Machine-learning estimates, not calculations

Within ML-estimated r2SCAN+rVV10, Ir(111)/B-terminated HfB$_{2}$(0001) (remark: this method has passed no lab check, and failed one on pairs that react) is found to have a work of separation (WoS) of 4.86 J m⁻². the orthorhombic AgCuS(110)/orthorhombic FeP$_{2}$(101) interface was studied in ML-estimated r2SCAN+rVV10, where its work of interfacial separation equals 1.33 J m⁻². Within ML-estimated r2SCAN+rVV10, the tetragonal Pa(110)/rhombohedral B$_{6}$As(01$\bar{1}$2) interface (remark: this method failed a lab check: work of separation) is found to have a work of interfacial separation of 3.7 J m⁻². Within ML-estimated r2SCAN+rVV10, P-3m1 PtTe2(0001) on P6/mmm TaB2(10-12) is found to have a work of interfacial separation of 1.58 J m⁻². the trigonal Ta$_{2}$N(0001)/hexagonal Lu(0001) interface was studied in ML-estimated r2SCAN+rVV10, where its work of interfacial separation equals 3.94 J m⁻². Within ML-estimated r2SCAN+rVV10, the cubic Li(110)/tetragonal Ta$_{2}$Ni(101) interface is found to have a work of interfacial separation of 2.22 J m⁻². Ca(001)/WSi$_{2}$(101) was studied in ML-estimated r2SCAN+rVV10 (remark: this method has passed no lab check, and failed one on pairs that react), where its work of separation (WoS) equals 2.32 J m⁻². Within ML-estimated r2SCAN+rVV10, the cubic PrPt$_{2}$(110)/orthorhombic TlF(100) interface (remark: this method failed a lab check: work of separation) is found to have a work of interfacial separation of 1.16 J m⁻². the orthorhombic Nb$_{5}$B$_{6}$(010)/hexagonal CuS(0001) interface was studied in ML-estimated r2SCAN+rVV10, where its work of interfacial separation equals 3.8 J m⁻². Within ML-estimated r2SCAN+rVV10, the cubic LiBr(110)/hexagonal MoS$_{2}$(0001) interface is found to have a work of interfacial separation of 0.21 J m⁻². Within ML-estimated r2SCAN+rVV10, the hexagonal Hf(0001)/hexagonal Dy(0001) interface is found to have a work of interfacial separation of 3.01 J m⁻². Within ML-estimated r2SCAN+rVV10, the cubic CdS(110)/tetragonal Cu$_{2}$CdGeTe$_{4}$(110) interface is found to have a work of interfacial separation of 0.69 J m⁻². Within ML-estimated r2SCAN+rVV10, Mg(0001) on NbSi2(0001) (C40 structure) (remark: this method has passed no lab check, and failed one on pairs that react) is found to have a work of separation (WoS) of 2.07 J m⁻². Within ML-estimated r2SCAN+rVV10, the orthorhombic Nb$_{3}$B$_{4}$(001)/cubic Li$_{2}$AgSb(110) interface (remark: this method failed a lab check: work of separation) is found to have a work of interfacial separation of 2.27 J m⁻². the cubic LuPd(110)/cubic YZn(111) interface was studied in ML-estimated r2SCAN+rVV10, where its work of interfacial separation equals 2.23 J m⁻². P-3m1 Zr5Te6(11-20) on Pmn21 AgCd2GaS4(100) was studied in ML-estimated r2SCAN+rVV10 (remark: this method failed a lab check: work of separation), where its work of interfacial separation equals 1.42 J m⁻². the rhombohedral YI$_{3}$(0001)/rhombohedral RbLaSe$_{2}$(0001) interface was studied in ML-estimated r2SCAN+rVV10, where its work of interfacial separation equals 0.15 J m⁻². R3m BaTiO3(11-20) on Cmc21 Sr2Nb2O7(010) was studied in ML-estimated r2SCAN+rVV10, where its work of interfacial separation equals 1.04 J m⁻². Within ML-estimated r2SCAN+rVV10, the cubic Ir(110)/cubic CuBr(100) interface (remark: this method failed a lab check: work of separation) is found to have a work of interfacial separation of 1.91 J m⁻². Within ML-estimated r2SCAN+rVV10, the tetragonal Ta$_{5}$Si$_{3}$(110)/tetragonal Pt$_{2}$Si(101) interface is found to have a work of interfacial separation of 4.19 J m⁻². Within ML-estimated r2SCAN+rVV10, the cubic Co(100)/cubic Cs$_{2}$TeBr$_{6}$(100) interface (remark: this method failed a lab check: work of separation) is found to have a work of interfacial separation of 0.4 J m⁻². Within ML-estimated r2SCAN+rVV10, V(110)/NbN(001) (remark: this method has passed no lab check, and failed one on pairs that react) is found to have a work of separation (WoS) of 3.7 J m⁻². Within ML-estimated r2SCAN+rVV10, the cubic Ac(111)/orthorhombic Ir$_{2}$Si(001) interface is found to have a work of interfacial separation of 3.57 J m⁻². Within ML-estimated r2SCAN+rVV10, the tetragonal ZrH$_{2}$(101)/cubic Fe(100) interface is found to have a work of interfacial separation of 3.46 J m⁻².